Surrogate-model predictions for possibly hypothetical materials (not calculations)

formula, space group, system, method, result
Sc2GeTe4, No. 227, -, ML-r2SCAN meta-GGA, shear modulus 12.2 GPa
AlZnAgS3, No. 122, "V_S^{0}, S-rich growth conditions", ML-r2SCAN+rVV10, formation energy 3.08 eV